Property summary for Al0.25Ga1.75: ML-estimated elastic constant c33, 110 GPa.